ML-DD-RSH-CAM predicts that the point defect H$_{\mathrm{i}}$ in Hg$_{2}$GeO$_{4}$ (Fddd, no. 70) (remark: further charges may be stable) has a (+1/0) donor level above the valence band of 3.27 eV. ML-DFT-HSE06 predicts that F on S's site in TaS3 (P-1) (remark: further charges may be stable) has a (+1/0) donor level above the valence band of 0.51 eV. ML-DFT-HSE06 gives the point defect Cl$_{\mathrm{O}}$ in MgNpO$_{4}$ (Cmmm, no. 65) (remark: further charges may be stable) a (+1/0) donor level above the valence band of 1.87 eV. ML-DFT-HSE06 predicts that the point defect Cl$_{\mathrm{O}}$ in Mg$_{2}$HfO$_{4}$ (C2/m, no. 12) (remark: further charges may be stable) has a (+1/0) donor level above the valence band of 4.88 eV.